Ca₂Au₃Sn₂ (P1̄) by ML-r2SCAN => shear modulus 22.6 GPa
CaAs2O6 (C2/m) by ML-r²SCAN+U => high-frequency dielectric constant 3.38
Ba₆Ni₃Ge₂As₄ (P1̄) by ML-r2SCAN => plasma frequency 1.55 eV
zinc-blende ZnPo by ML-r2SCAN => mean linear CTE at 300 K 8.7 ×10⁻⁶ K⁻¹